Estimates from a network trained on simulations for known or invented materials (not first-principles results).

Calculations on the Nb3Ir/InAlAs2 (110) interface with ML-r2SCAN yield an interface energy of 1.00 J/m².
With ML-r2SCAN, we obtain for amorphous silicon aluminum magnesium oxide (Si0.65Al0.21Mg0.14O1.755) (remark: a learned potential made the glass) a static dielectric constant of 5.26.
Calculations on a Rb-on-Ac antisite defect in Rb3CeAc3O8 in #166 with ML-HSE06 (remark: further charges may be stable) yield a transition level above valence band (+1/0) of 0.61 eV.
With ML-r2SCAN+rVV10, we obtain for the (001) surface plane of ZrSnS3 in #62 (from the bulk band edges) an ionization energy of 5.65 eV.
With ML-r2SCAN, we obtain for amorphous SiO2/HfO2 with an oxide layer of 75% Ga and 25% Na (remark: a learned potential made the glass; this method failed a lab check; the HfO2 is largely crystalline) a threshold shift of -0.476 V.
With ML-r2SCAN, we obtain for BaZrV2O8 in C2/m a mean electron mass of 1.37 m_e.
Calculations on the MgSe0.25Te0.75/MgSe0.625Te0.375 heterojunction, coherently strained to (001)-oriented InP with ML-HSE06 + spin-orbit coupling (remark: this method failed a lab check) yield a hole barrier from the first layer into the second of 0.31 eV.
Calculations on AlHfTaO6 in #60 with ML-r2SCAN yield a static permittivity of 25.7.
With ML-r2SCAN, we obtain for the (100) surface plane of ZnP4 in #14 (from the bulk band edges) an ionization energy of 4.26 eV.
With ML-DD-r2SCANH with spin-orbit coupling, we obtain for MoCo2P12 in #15 a predicted band gap of 0.30 eV.
Calculations on PbRhSe4 in #10 with ML-r2SCAN+rVV10 yield a bulk modulus of 45.3 GPa.
Calculations on the magnesium telluride (11-20) [P6_3mc]/calcium cyanamide (01-12) [R-3m] heterointerface with ML-r2SCAN+rVV10 with HSE06 band edges yield a valence offset (film less substrate) of 0.87 eV.
Calculations on amorphous lithium tin silicon oxide (Li0.41Sn0.37Si0.22O1.385) with ML-r2SCAN+rVV10 (remark: a learned potential made the glass) yield a formation energy of -2.25 eV/atom.
Calculations on La4Sc6Ru3Rh2C10 in P4/mbm with ML-r2SCAN, quasi-harmonic to first order yield a mean linear thermal expansion at 300 K by r2SCAN of 7.1 10⁻⁶/K.
With ML-r2SCAN+rVV10, we obtain for amorphous hafnium strontium aluminum oxide (Hf0.58Sr0.27Al0.15O1.655) (remark: a learned potential made the glass) a formation energy of -3.58 eV/atom.
With ML-r2SCAN+rVV10 with HSE06 band edges, we obtain for the zinc thioaluminate (111) [Fd-3m]/silicon (110) [Fd-3m] heterointerface, fit 2 a valence offset (film less substrate) of -1.70 eV.
Calculations on bilayer CuSb2O3Br2 with ML-r2SCAN+rVV10 (remark: this method failed a lab check) yield a work of separation of 0.259 J/m².
Calculations on the dinickel phosphide/diamond (001) interface with ML-r2SCAN yield an interface energy of 3.70 J/m².
Calculations on bilayer InBr3 with ML-r2SCAN+rVV10 (remark: this method failed a lab check) yield a work of separation of 0.176 J/m².
Calculations on amorphous Hf-Y-O (cation ratio Hf:Y = 80:20) with ML-r2SCAN with HSE06's shift (remark: a learned potential made the glass; this method failed a lab check) yield a predicted Tauc gap of 5.50 eV.
With ML-r2SCAN+rVV10 with HSE06 band edges, we obtain for the silver bromide (100) [Fm-3m]/CuBS2 (110) [I-42d] heterointerface a valence offset (film less substrate) of 0.04 eV.
With ML-r2SCAN, we obtain for the (100) surface plane of La4Ni3Ge in #25 a work function of 2.58 eV.
Calculations on a neutral H monovacancy in Zr5In2C3H2 in #156 (H-rich chemical potentials) with ML-r2SCAN yield a defect formation energy of 1.21 eV.
Calculations on Y3HgS in #62 with ML-r2SCAN yield a shear modulus of 38.4 GPa.